Q: What does ML-hybrid DFT (HSE06) give for LiSbO₂ [P6₃/mmc]?
A: The estimated bandgap is 2.9 eV.

Task: estimate the ML-hybrid DFT (HSE06) result for SrBa₃Cl₈ [Pm].
Answer: estimated bandgap 6.5 eV

Task: estimate the ML-hybrid DFT (HSE06) result for Ga₂BiLa₃ [Immm].
Answer: estimated bandgap 0.0 eV

Q: What does ML-hybrid DFT (HSE06) give for IrNaK₂F₆ [Fm3̄m]?
A: The estimated bandgap is 4.6 eV.

Task: estimate the ML model of an optimally tuned hybrid with spin-orbit coupling result for ZnSiAs2 [I-42d].
Answer: estimated bandgap 1.8 eV

Task: estimate the ML-hybrid DFT (HSE06) result for Mg₂(NS₄)(SH)·3H₂O [P2₁/c].
Answer: estimated bandgap 4.1 eV

Q: What does ML-hybrid DFT (HSE06) give for ScMg₆BiO₉ [C2/m]?
A: The estimated bandgap is 3.1 eV.

Q: What does ML-hybrid DFT (HSE06) give for Y₂I₃Cl₃ [Cm]?
A: The estimated bandgap is 4.0 eV.